Surrogate-model predictions for possibly hypothetical materials (not calculations)

| Compound | Space group | System | Theory | Remark | Result |
|---|---|---|---|---|---|
| TaMoN(001) (P4/nmm)/HfZrO₄(001) (P2₁) [ferroelectric hafnia (100)] | - | - | ML-r2SCAN+rVV10 | this method failed a lab check | work of separation W_sep 2.26 J m⁻² |
| Cd₀.₆₂₅Zn₀.₃₇₅Se/Zn₀.₁₈₇₅Cd₀.₂₅Hg₀.₅₆₂₅Te heterostructure, coherently strained to (001)-oriented InP | - | - | ML-HSE06 + spin-orbit coupling | this method failed a lab check | hole barrier from Zn₀.₃₇₅Cd₀.₆₂₅Se into Zn₀.₁₈₇₅Cd₀.₂₅Hg₀.₅₆₂₅Te -1.34 eV |
| Ga14 Mg1 O24 Tc1 | P1 | - | ML-DFT-r2SCAN | - | bulk modulus 191 GPa |
| PbSnO₃/Bi₀.₅La₀.₅GaO₃ heterostructure, coherently strained to (001)-oriented SrGeO₃ | - | - | an ML model of a dielectric-dependent hybrid + spin-orbit coupling | this method failed a lab check | electron barrier from PbSnO₃ into La₀.₅Bi₀.₅GaO₃ 0.99 eV |
| stannite-type Cu₂HgSnTe₄(102) slab | - | - | ML-DFT-r2SCAN | - | surface energy γ 0.33 J m⁻² |
| TaB(010) (Cmcm)/BeO(112̄0) (P6₃mc), lattice match 2 | - | - | ML-r2SCAN+rVV10 | this method failed a lab check | work of separation W_sep 1.58 J m⁻² |
| Ni8 Si1(112) slab | I4/mmm | - | ML-DFT-r2SCAN | - | surface energy γ 2.24 J m⁻² |
| O5 S2 Tb2 Ti2 | I4/mmm | vanadium on the titanium site | ML-r2SCAN with HSE06 band edges | further charges may be stable; 4f levels left out | (-/0) level relative to the valence band maximum 1.12 eV |
| film of MoS₂(0001) (P6₃/mmc) on GeTe₂(011̄1) (P3₂21) | - | - | ML-r2SCAN+rVV10 with HSE06 band edges | - | hole barrier from MoS₂ into GeTe₂ -0.45 eV |
| amorphous Al₂₂.₇Y₁₅.₄Mg₂.₄O₅₉.₅ | - | - | an ML model of a learned potential | - | volumetric mass density 3.91 g/cc |
| H3 I1 O6 Sr2 | P6̄2m | Srᵢ | ML-DFT-HSE06 | further charges may be stable | (0/+) level relative to the valence band maximum 3.04 eV |
| nickel tungsten oxide | P1̄ | - | ML-r2SCAN and HSE06 | - | ε_s 11.8 |
| Bi2 O6 Se1 | Ccce | C(O) | ML-r2SCAN with HSE06 band edges | further charges may be stable | (0/+) level relative to the valence band maximum 2.06 eV |
| amorphous tantalum-cobalt-silicon-boron (56 at.% Ta, 29 at.% Co, 9 at.% Si and 6 at.% B) | - | - | ML-DFT-r2SCAN | a learned potential made the glass | volumetric mass density 13.83 g/cc |
| Bi1 Cs4 In2 Sb3 | Cmcm | - | ML-QSGW | - | estimated band gap 1.52 eV |